Surrogate-model predictions for possibly hypothetical materials (not calculations):

ML-HSE06 run on monoclinic CsSbO3 (space group C2/m) finished: estimated E_gap = 4.0 eV
ML-HSE06 run on MnZrSe4 (space group C2/m) finished: estimated E_gap = 0.0 eV
ML-HSE06 run on rhombohedral CsScGeSe4 (space group R-3) finished: estimated E_gap = 2.4 eV
ML-HSE06 run on monoclinic Ru4SeS7 (space group Pm) finished: estimated E_gap = 1.5 eV
ML-HSE06 run on orthorhombic Ba2Ca5CePaP7 (space group Pmn2_1) finished: estimated E_gap = 0.3 eV
ML-G0W0 with spin-orbit coupling run on NaLi2Ta3Zn3O12 (space group Cmcm) finished: estimated E_gap = 5.0 eV
ML-HSE06 run on trigonal Rb3CaMg2F9 (space group P-3m1) finished: estimated E_gap = 9.3 eV
ML-HSE06 run on trigonal TcSi2O6 (space group P-31m) finished: estimated E_gap = 3.1 eV
ML-HSE06 run on monoclinic CaCr3As4 (space group P2/m) finished: estimated E_gap = 0.0 eV
ML-GW (G₀W₀@r²SCAN) run on hexagonal K3PO4 (potassium orthophosphate) (space group P6_3) finished: estimated E_gap = 7.5 eV
ML-GW (G₀W₀@r²SCAN) run on rhombohedral K3V2InSeO10 (space group R3m) finished: estimated E_gap = 5.8 eV
ML-HSE06+D3 run on monoclinic RbAsS3 (space group P2_1) finished: estimated E_gap = 2.6 eV
ML-HSE06 run on tetragonal Cr8Co8OsRu7O48 (space group P4_2nm) finished: estimated E_gap = 0.4 eV
ML-HSE06 run on KH2SI (space group Pmma) finished: estimated E_gap = 5.0 eV
ML-HSEsol run on triclinic Zn6Ga2As7Pb (space group P1) finished: estimated E_gap = 0.0 eV
ML-HSEsol run on tetragonal Mg8AlSi7Sb16 (space group I-4) finished: estimated E_gap = 0.0 eV
ML-G0W0 with spin-orbit coupling run on monoclinic Co2SeSI4 (space group C2) finished: estimated E_gap = 1.6 eV
ML-HSE06 run on tetragonal Ga3Sr9Bi4I4Br8 (space group P4/mmm) finished: estimated E_gap = 0.0 eV
ML-HSE06 run on tetragonal Li9CuAg2O24 (space group I422) finished: estimated E_gap = 2.2 eV
ML-HSE06 run on La4Ga4H (space group P-3m1) finished: estimated E_gap = 0.0 eV
ML-HSE06 run on triclinic Ca2Bi10O17 (space group P1) finished: estimated E_gap = 3.3 eV
ML-HSE06 run on monoclinic Cs2KPaS4 (space group P2/m) finished: estimated E_gap = 2.6 eV
ML-HSE06 run on rhombohedral FeSc2AlO6 (space group R3) finished: estimated E_gap = 3.9 eV
an ML model of an optimally tuned hybrid with spin-orbit coupling run on La4Sc6Se9S6 (space group Pnma) finished: estimated E_gap = 1.9 eV